# Estimates from a network trained on simulations for real and hypothetical materials (not simulated directly)

1. Sr8Si8Ir3Pt21 [P-3m1]: ML-r2SCAN unscreened plasma frequency 2.6 eV
2. La2SiGe [R-3m]: ML-r2SCAN unscreened plasma frequency 2.7 eV
3. Ba8LiGe2 [Immm]: ML-r2SCAN unscreened plasma frequency 1.3 eV
4. Ti4TeC2 [Cmcm]: ML-r2SCAN unscreened plasma frequency 2.6 eV
5. BaRu2AsP [I4mm]: ML-r2SCAN unscreened plasma frequency 3.1 eV
6. S3In [Pm-3m]: ML-r2SCAN, from the Fermi surface direction-averaged plasma frequency 5.6 eV
7. Au5Zn6 [Immm]: ML-r2SCAN unscreened plasma frequency 7.1 eV
8. Sr3Sc3Co2 [C2/m]: ML-r2SCAN unscreened plasma frequency 1.8 eV
9. Sr16Sn3AsS8 [P63/mmc]: ML-r2SCAN+rVV10 unscreened plasma frequency 0.7 eV
10. HfAgSn4 [Amm2]: an ML model of the bands' velocities (r2SCAN, with PBEsol's spin-orbit correction) r2SCAN plasma frequency 4.0 eV
11. SrMg11Sc3Ga7Ag6 [C2/m]: ML-r2SCAN unscreened plasma frequency 3.5 eV
12. ZrFeCr [Imma]: ML-r2SCAN, from the Fermi surface direction-averaged plasma frequency 2.9 eV